Surrogate-model predictions

estimated r2SCAN+rVV10 predicts that a Rh (111)/TiAl-terminated Ti₃AlN (001) stack (remark: this method has passed no lab check, and failed one on pairs that react) has a work of separation of 4.84 J/m². estimated r2SCAN+rVV10 gives RbHoS₂ (112̄0) deposited on BaO₂ (001) a work of separation of 0.58 J/m².